# Learned estimates of DFT results

GaAs1−xPx (x = 0.0625)/Si0.09375Ge0.78125Sn0.125 heterostructure grown on Hg0.5Cd0.5S(001) / ML-HSE06 + spin-orbit coupling (remark: this method failed a lab check) / CBM of the second layer relative to the first layer: -0.08 eV
In0.625Ga0.375As0.5625P0.4375/In0.3125Al0.375Ga0.3125As heterostructure grown on In0.375Al0.625As(001) / ML-HSE06 + spin-orbit coupling (remark: this method failed a lab check) / CBM of the second layer relative to the first layer: 0.29 eV